Estimated by a model fitted to DFT

TaO$_2$(110) deposited on Ti$_3$InN(100)
functional: ML-estimated r2SCAN+rVV10
work of separation: 2.71 J/m²

NiSi(001) deposited on Ca$_3$VN$_3$(010)
functional: ML-estimated r2SCAN+rVV10
remark: this method failed a lab check: work of separation
work of separation: 1.88 J/m²

I4/mmm In(001) on P4/mbm Mo3B2(110)
functional: ML-estimated r2SCAN+rVV10
work of separation: 2.96 J/m²

Ca(111) in contact with WSi$_2$(001) (molybdenum disilicide type)
functional: ML-estimated r2SCAN+rVV10
remark: this method has passed no lab check, and failed one on pairs that react
work of separation: 2.82 J/m²

AgAlTe$_2$(101) deposited on AlAs(110)
functional: ML-estimated r2SCAN+rVV10
work of separation: 0.55 J/m²

CrO$_2$(110) deposited on YF$_3$(010)
functional: ML-estimated r2SCAN+rVV10
remark: this method failed a lab check: work of separation
work of separation: 0.47 J/m²

Fd-3m LaRh2(100) on P-3m1 Ag2BaS2(0001)
functional: ML-estimated r2SCAN+rVV10
remark: this method failed a lab check: work of separation
work of separation: 2.29 J/m²

MgSe(100) deposited on Sr$_2$In$_2$O$_5$(100)
functional: ML-estimated r2SCAN+rVV10
work of separation: 1.17 J/m²